Surrogate-model predictions

crystal	symmetry	case	theory	remark	result
polar orthorhombic HfO2	-	Y at a Hf site next to a Fe_i interstitial	surrogate HSE06	-	association energy for Y_Hf(-1) + Fe_i(+2) → Y_Hf–Fe_i(+1) 0.54 eV
diamond-cubic Ge	Fd-3m	complex of Te in place of one Ge atom and an extra, interstitial Na atom	ML-predicted HSE06	-	equilibrium binding energy at the valence band's top -0.54 eV
4H-SiC	-	complex of S occupying one C site and Mn on the Si sublattice at nearest-neighbour separation	ML-estimated HSE06	shallow levels aren't counted	position of the +2/+1 level above the VBM 0.47 eV
wurtzite GaN	-	Ag_Ga-Li_Ga pair	ML-estimated HSE06	-	energy released by the reaction Ag_Ga(0) + Li_Ga(-1) → Ag_Ga–Li_Ga(-1) 0.76 eV